Estimated by a model fitted to DFT

alpha-quartz SiO2, N substituting for O with substitutional Se on the O site as its nearest neighbour; ML-HSE06; energy released by the reaction N_O(0) + Se_O(+1) → N_O–Se_O(+1): 1.76 eV
wurtzite AlN, Y at a site normally held by Al adjacent to W occupying one Al site; estimated HSE06; fixed-charge binding energy for W_Al(-1) + Y_Al(0) → W_Al–Y_Al(-1): 0.4 eV
alpha-Al2O3, substitutional La on the Al site as a nearest neighbour of the Be_i defect; estimated HSE06 (remark: shallow levels aren't counted); depth of the 0/-1 level below the CBM: 0.07 eV
zinc-blende ZnTe, +2 state of mobile interstitial Mg; estimated r2SCAN; activation energy for migration: 0.75 eV
bixbyite In2O3, extra, interstitial K atom next to a N_i interstitial; estimated HSE06 (remark: shallow levels aren't counted); energy of the +2/+1 transition below the conduction band bottom: 0.96 eV
beta-Ga2O3 in C2/m, single Fe atom replacing Ga immediately neighbouring one F atom in an interstitial position; ML-predicted HSE06; binding energy of the neutral pair: 0.28 eV
zinc-blende GaAs, nearest-neighbor pair of an extra, interstitial Mn atom and C at an As site; ML-estimated HSE06; complex binding energy for total charge +1: 0.89 eV
monoclinic HfO2, one O atom in an interstitial position next to Li occupying one Hf site; surrogate HSE06; association energy for Li_Hf(-3) + O_i(-2) → Li_Hf–O_i(-5): -0.7 eV
BN in F-43m, nearest-neighbour configuration of Na occupying one B site and the F_N substitutional defect; ML-estimated HSE06; binding energy associated with F_N(+1) + Na_B(-2) → F_N–Na_B(-1): 3.93 eV
zinc-blende InP, interstitial Na atom and the Fe_i defect on neighbouring sites; estimated HSE06 (remark: shallow levels aren't counted); ε(+2/+1) above the valence band maximum: 0.65 eV
Si, substitutional germanium dopant paired with an interstitial vanadium atom; ML-HSE06 hybrid DFT; complex binding energy (positive means attraction) for Ge_Si⁰ + vanadiumᵢ¹⁺ -> (Ge_Si-vanadiumᵢ)¹⁺: 0.06 eV
diamond, one Cu atom in an interstitial position and the Cu interstitial side by side; surrogate HSE06; binding energy with the Fermi level at the valence band's top: -0.83 eV